Values estimated by a neural network for known or invented materials (not calculations)

formula & space group & system & method & lattice thermal conductivity κ$_L$ [W m-1 K-1] \\
\hline
Cr3 Lu1 Mg2 S8 & R$\bar{3}$m & T = 300 K & ML-r²SCAN & 12.5 \\